Machine-learning estimates, not calculations

## I4/mmm NbGa3 (001)/P4_2/mnm ZnF2 (100)
ML-estimated r²SCAN+rVV10 results
remark: this method failed a lab check: work of separation
work per unit area to separate the interface into two free surfaces: 0.92 J m-2

## P6_3/mmc Re (0001)/Cmcm MgTi2O5 (001)
ML-estimated r²SCAN+rVV10 results
remark: this method failed a lab check: work of separation
work per unit area to separate the interface into two free surfaces: 1.86 J m-2

## Pnma GeSe(001) on P42/mnm ZnF2(101)
ML-estimated r²SCAN+rVV10 results
work per unit area to separate the interface into two free surfaces: 0.28 J m-2

## I4/m Nb4N5 (100)/R-3m TlBiS2 (0001)
ML-estimated r²SCAN+rVV10 results
remark: this method failed a lab check: work of separation
work per unit area to separate the interface into two free surfaces: 1.08 J m-2

## Cmcm ZrSi2 (010)/P4_2/mnm MoO2 (100)
ML-estimated r²SCAN+rVV10 results
work per unit area to separate the interface into two free surfaces: 2.42 J m-2

## Fm-3m Rh(111) on P63/mmc AlTi4N3(0001)
ML-estimated r²SCAN+rVV10 results
work per unit area to separate the interface into two free surfaces: 6.3 J m-2

## Pm-3m NdB6 (111)/Pm-3m YbIn (111)
ML-estimated r²SCAN+rVV10 results
work per unit area to separate the interface into two free surfaces: 1.69 J m-2

## Fm-3m Ir (110)/R-3m AgInO2 (01-12)
ML-estimated r²SCAN+rVV10 results
remark: this method failed a lab check: work of separation
work per unit area to separate the interface into two free surfaces: 2.03 J m-2

## Cmcm Nb2B3(111) on F-43m TaRuSb(110)
ML-estimated r²SCAN+rVV10 results
remark: this method failed a lab check: work of separation
work per unit area to separate the interface into two free surfaces: 3.24 J m-2

## P4_2/mnm IrO2 (110)/P6_3/mmc Ru (10-11)
ML-estimated r²SCAN+rVV10 results
work per unit area to separate the interface into two free surfaces: 3.2 J m-2

## P-3m1 Sc2C (0001)/Pm-3m CoGa (111)
ML-estimated r²SCAN+rVV10 results
work per unit area to separate the interface into two free surfaces: 3.44 J m-2

## P4_2/mnm RuO2 (100)/Imma BaAg2 (121)
ML-estimated r²SCAN+rVV10 results
work per unit area to separate the interface into two free surfaces: 2.07 J m-2